Approximate values: calculated results with some random noise added.

For the solute–vacancy binding energy Eb (Eb > 0 for attraction) of Ga migration by the vacancy mechanism in Nb (Im-3m, bcc, on Nb's site, paired with a vacancy of Nb), approximate r²SCAN yields 0.4 eV.
The approximate r²SCAN solute–vacancy binding energy Eb (Eb > 0 for attraction) for the Nb–vacancy pair moving on the Rh sublattice in fcc Rh is about -0.11 eV.
For the Ge–vacancy pair moving on the Rh sublattice in fcc Rh, the approximate r²SCAN solute–vacancy binding energy Eb (Eb > 0 for attraction) is 0.21 eV.
If you need the solute–vacancy binding energy Eb (Eb > 0 for attraction) for the Mo–vacancy pair moving on the Ag sublattice in fcc Ag, approximate r²SCAN gives -0.03 eV.
With approximate r²SCAN, the solute–vacancy binding energy Eb (Eb > 0 for attraction) for In migration by the vacancy mechanism in Ti (P63/mmc, hcp, on Ti's site, paired with a vacancy of Ti) is 0.1 eV.
The short answer is that the approximate r²SCAN solute–vacancy binding energy Eb (Eb > 0 for attraction) for the Ni–vacancy pair moving on the Ta sublattice in bcc Ta is about 0.4 eV.
When the Au–vacancy pair moving on the Ni sublattice in fcc Ni is treated with approximate r²SCAN, the solute–vacancy binding energy Eb (Eb > 0 for attraction) is about 0.18 eV.
Within approximate r²SCAN, the solute–vacancy binding energy Eb (Eb > 0 for attraction) for the Zn–vacancy pair moving on the W sublattice in bcc W comes to 0.33 eV.
We report the approximate r²SCAN solute–vacancy binding energy Eb (Eb > 0 for attraction) for Ni migration by the vacancy mechanism in Ta (Im-3m, bcc, on Ta's site, paired with a vacancy of Ta) as about 0.37 eV.
What does approximate r²SCAN give for the solute–vacancy binding energy Eb (Eb > 0 for attraction) of the Zr–vacancy pair moving on the Al sublattice in fcc Al? 0.05 eV.
Here the solute–vacancy binding energy Eb (Eb > 0 for attraction) for the In–vacancy pair moving on the Nb sublattice in bcc Nb is given by approximate r²SCAN as 0.3 eV.
As for the vanadium–vacancy pair moving on the Cu sublattice in fcc Cu, the solute–vacancy binding energy Eb (Eb > 0 for attraction) with approximate r²SCAN comes out at 0.0 eV.
Next is Mo migration by the vacancy mechanism in Pt (Fm-3m, fcc, on Pt's site, paired with a vacancy of Pt), where approximate r²SCAN puts the solute–vacancy binding energy Eb (Eb > 0 for attraction) at 0.1 eV.
For the solute–vacancy binding energy Eb (Eb > 0 for attraction) of the Ru–vacancy pair moving on the Ni sublattice in fcc Ni, approximate r²SCAN yields 0.06 eV.
Entry for Mn migration by the vacancy mechanism in Pt (Fm-3m, fcc, on Pt's site, paired with a vacancy of Pt) (remark: In r2SCAN the guest polarises the host, so that the supercell has 16 Bohr magnetons at the lowest form, and 8 at the saddle): approximate r²SCAN solute–vacancy binding energy Eb (Eb > 0 for attraction) = about -0.05 eV.
Density functional theory with approximate r²SCAN puts the solute–vacancy binding energy Eb (Eb > 0 for attraction) for the Zn–vacancy pair moving on the Rh sublattice in fcc Rh at -0.1 eV.
For the Mo–vacancy pair moving on the Pt sublattice in fcc Pt, the solute–vacancy binding energy Eb (Eb > 0 for attraction) expected from approximate r²SCAN is 0.2 eV.
Going by approximate r²SCAN, the solute–vacancy binding energy Eb (Eb > 0 for attraction) for the Co–vacancy pair moving on the Pt sublattice in fcc Pt (remark: In r2SCAN the guest polarises the host, so that the supercell has 24 Bohr magnetons at the lowest form, and 20 at the saddle; The program warned of saddle_point at the lowest form or on the highest hop, so an electronic state may not be the lowest) should be 0.0 eV.
